Approximate values: calculated results with some random noise added.

Approximate DFT-r2SCAN predicts the E_seg,min for In dissolved in Pd at 550 K to be about -0.03 eV.
Using approximate DFT-r2SCAN, we find that the upper bound on the migration barrier in the (0 1 0) plane for Ni migration by the interstitial mechanism in HfO2 (Pca21, polar orthorhombic, charge +2, unpaired electrons: 2) is about 2.38 eV.
Based on approximate DFT-r2SCAN, the unrelaxed W_ad for hafnium oxide with a crystalline Sc₃Zr metal gate, with 4.5 O/nm² at the interface (remark: a learned potential made the glass) is estimated at about 4.18 J m-2.
We consider an oxygen vacancy defect in zincite (ZnO), for which the approximate DFT-HSE06 metastable (+/2+) defect level below the bottom of the conduction band is 0.41 eV.
Approximate DFT-r2SCAN predicts the ΔE_m for 3D migration for helium diffusing interstitially in fluorite-type NiSi₂ to be 3.4 eV.
For Au dissolved in Co at 550 K, the GB segregation free energy expected from approximate DFT-r2SCAN is -0.56 eV.
The short answer is that the approximate HSE06 with spin–orbit coupling ΔE_v (GaSb relative to Hg₀.₄₃₇₅Mg₀.₅₆₂₅Se₀.₈₁₂₅Te₀.₁₈₇₅) for the interface of gallium antimonide with Hg₀.₄₃₇₅Mg₀.₅₆₂₅Se₀.₈₁₂₅Te₀.₁₈₇₅ on GaSb(110) is about 1.2 eV.
The approximate HSE06 with spin–orbit coupling functional places the ΔE_v (InAs relative to GaAs₀.₁₂₅Sb₀.₈₇₅) for the interface of indium arsenide with GaAsSb (Sb fraction 0.875) on InP(001) at -0.46 eV.
The approximate DFT-r2SCAN result for the E_m (3D, upper bound) of gold diffusing interstitially in zircon-type HfSiO₄ (q=-1) is about 0.95 eV.
The ΔE_c (TlF₃ relative to BaSe) obtained with approximate r2SCAN+rVV10 with HSE06 band edges for the thallium(III) fluoride (010)/barium selenide (100) interface is -3.4 eV.
The approximate DFT-r2SCAN result for the segregation energy E_seg from the Al₀.₂₅Ga₀.₇₅N interior of H_i at the Al₀.₂₅Ga₀.₇₅N/GaN(0001) heterointerface (2.85·10¹⁴ at./cm²) is 0.02 eV.
System: a complex of a boron-on-silicon substitution and a phosphorus-on-silicon substitution in alpha-quartz SiO₂; functional: approximate DFT-HSE06; metastable (-/0) defect level above the top of the valence band: about 7.4 eV.
Approximate r2SCAN (Ansatz, relaxing) predicts the segregation energy per point defect for a Σ27(115) CSL boundary in copper with interstice 1 occupied by C and the host atom at the large-volume site replaced by S to be -0.6 eV.
Approximate HSE06 with spin–orbit coupling puts the electron barrier height shift for a-Ti₀.₅₀Si₀.₅₀/Si (contact sample 3, dopant: Sn_Si, plane 3, site 1, NN: 4 Si) at about -0.01 eV.
For a complex of a phosphorus-on-nitrogen substitution and a scandium-on-gallium substitution in wurtzite GaN (P6₃mc) (remark: P_N–Sc_Ga(+6) can rearrange into a lower defect; P_N–Sc_Ga(+6) may not be converged), the metastable (5+/6+) defect level below the bottom of the conduction band expected from approximate DFT-HSE06 is 2.8 eV.
For a complex of a fluorine-on-oxygen substitution and a fluorine-on-oxygen substitution in wurtzite BeO (P6₃mc), the metastable (+/2+) defect level below the bottom of the conduction band at the approximate DFT-HSE06 level of theory is 2.90 eV.
The entry for the Ge/Si(110) heterojunction with O incorporated interstitially at the interface (1.59·10¹⁴ at./cm²) records the approximate DFT-HSE06 segregation energy from bulk Ge as -1.59 eV.
The approximate DFT-HSE06 binding energy E_b (neutral defects, positive means attraction) for a complex of a tin-on-gallium substitution and a gallium vacancy defect in monoclinic InGaZnO₄ (P2/m, ordered alloy) (remark: the host may rearrange around v_Ga(0); v_Ga can rearrange into a lower defect) is about 2.08 eV.
